Estimated by a model fitted to DFT

According to ML-predicted r²SCAN+rVV10, a film of tetragonal V8N (110) on tetragonal AgGaSe2 (101) (remark: this method failed a lab check: work of separation) has a separation work of 2.99 J/m^2.

According to ML-predicted r²SCAN+rVV10, a film of tetragonal NbP (001) on inverse perovskite Ti3InN (100) has a separation work of 3.73 J/m^2.

At the ML-predicted r²SCAN+rVV10 level, a film of cubic CeO2 (111) on tetragonal ScVO4 (101) shows a separation work of 1.22 J/m^2.

At the ML-predicted r²SCAN+rVV10 level, P6/mmm ThNi2(10-10) on Fm-3m BaTe(100) (remark: this method failed a lab check: work of separation) shows a separation work of 1.22 J/m^2.

At the ML-predicted r²SCAN+rVV10 level, a film of tetragonal NbPd3 (001) on hexagonal AcCl3 (10-10) (remark: this method failed a lab check: work of separation) shows a separation work of 0.71 J/m^2.

At the ML-predicted r²SCAN+rVV10 level, a film of monoclinic Nb6C5 (021) on B2 PrHg (111) shows a separation work of 2.75 J/m^2.

According to ML-predicted r²SCAN+rVV10, Pt3Sn(111) on LaPO4(001) (monazite structure) (remark: this method failed a lab check: a work of adhesion's change between two substrates) has an ideal work of separation (W_sep) of 0.74 J/m^2.

According to ML-predicted r²SCAN+rVV10, a film of B2 HoHg (110) on tetragonal Ba2OTe (001) (remark: this method failed a lab check: work of separation) has a separation work of 0.78 J/m^2.